Approximate values from a learned model for known or invented materials

When Sc6Ni5Ir (Cmmm) is calculated with ML-r2SCAN (remark: probably metallic, and in good metals electrons carry most of the heat), the minimum lattice thermal conductivity is 0.96 W/(m K).
When CrInCu<sub>2</sub>O<sub>4</sub> (P-3m1, no. 164) is calculated with ML-r²SCAN+U, the minimum lattice thermal conductivity is 1.21 W/(m K).
We ran ML-r2SCAN on Sn<sub>2</sub>ZnNd<sub>2</sub>B<sub>8</sub>O<sub>18</sub> (Pm, no. 6) and found that its minimum lattice thermal conductivity is 1.34 W/(m K).
When Sn<sub>4</sub>Pt<sub>3</sub>RhMg<sub>2</sub> (P-4m2, no. 115) is calculated with ML-r2SCAN (remark: probably metallic, and in good metals electrons carry most of the heat), the minimum lattice thermal conductivity is 0.480 W/(m K).
We ran ML-r²SCAN+rVV10 on C<sub>16</sub>H<sub>15</sub>N<sub>3</sub>O<sub>2</sub> (P4/mmm, no. 123) and found that its minimum lattice thermal conductivity is 1.02 W/(m K).
We ran ML-r2SCAN on Hf<sub>8</sub>Mn<sub>4</sub>Sm (I4/mmm, no. 139) (remark: probably metallic, and in good metals electrons carry most of the heat) and found that its minimum lattice thermal conductivity is 0.619 W/(m K).
We ran ML-r2SCAN on Ba3CaGe2O8 (P-3m1) and found that its minimum lattice thermal conductivity is 0.93 W/(m K).
When YZn2 (I41/amd) is calculated with ML-r2SCAN (remark: probably metallic, and in good metals electrons carry most of the heat), the minimum lattice thermal conductivity is 0.708 W/(m K).
We ran ML-r2SCAN on Ge(SO4)(OH)2 (Pnma) and found that its minimum lattice thermal conductivity is 1.45 W/(m K).
We ran ML-r2SCAN on InAlB<sub>2</sub>S<sub>6</sub> (R-3, no. 148) and found that its minimum lattice thermal conductivity is 1.06 W/(m K).
When Al<sub>5</sub>AuLa (P4/mmm, no. 123) is calculated with ML-r2SCAN (remark: probably metallic, and in good metals electrons carry most of the heat), the minimum lattice thermal conductivity is 0.84 W/(m K).
When V<sub>4</sub>LaSe<sub>8</sub> (Immm, no. 71) is calculated with ML-r2SCAN (remark: probably metallic, and in good metals electrons carry most of the heat), the minimum lattice thermal conductivity is 0.621 W/(m K).
We ran ML-r²SCAN+rVV10 on CdZrY<sub>3</sub>I<sub>6</sub> (P-43m, no. 215) and found that its minimum lattice thermal conductivity is 0.333 W/(m K).
We ran ML-r2SCAN on Be<sub>3</sub>BN<sub>3</sub> (P6<sub>3</sub>/mmc, no. 194) and found that its minimum lattice thermal conductivity is 3.10 W/(m K).
When La<sub>4</sub>GePBe<sub>2</sub> (P2/m, no. 10) is calculated with ML-r²SCAN+rVV10 (remark: probably metallic, and in good metals electrons carry most of the heat), the minimum lattice thermal conductivity is 0.537 W/(m K).
When Ca3Cu15BPtW (Pnma) is calculated with ML-r2SCAN (remark: probably metallic, and in good metals electrons carry most of the heat), the minimum lattice thermal conductivity is 0.91 W/(m K).